ML estimates (not first-principles results).

ML-hybrid DFT (HSE06) run on Se₂O₅ (space group P2₁2₁2) finished: predicted energy band gap = 4.4 eV
ML-hybrid DFT (HSE06) run on Na₄MoOsBr₈Cl₄ (space group P2₁3) finished: predicted energy band gap = 1.4 eV
ML-hybrid DFT (HSE06) run on AgTe₂Se₂ (space group C2/c) finished: predicted energy band gap = 0.0 eV
ML-hybrid DFT (HSE06) run on ZnAl₂SiN₄ (space group I4̄2m) finished: predicted energy band gap = 4.6 eV
ML-GW (G₀W₀@r2SCAN) run on TlS₃ (space group P2₁/m) finished: predicted energy band gap = 1.3 eV
ML-hybrid DFT (HSE06) run on Tl₂ScGaBr₆ (space group R3̄) finished: predicted energy band gap = 3.1 eV
ML-hybrid DFT (HSE06) run on NbSBr (space group F4̄3m) finished: predicted energy band gap = 1.1 eV
ML-hybrid DFT (HSE06) run on Cs₈Li₂Cr₂Bi₃Mo₃O₂₆ (space group P1) finished: predicted energy band gap = 2.1 eV